Estimated by a model fitted to DFT

- Y (0001) deposited on orthorhombic perovskite-type LaInO3 (001): estimated r2SCAN+rVV10 (remark: this method failed a lab check: a work of adhesion's change between two substrates) work of separation 4.1 J/m²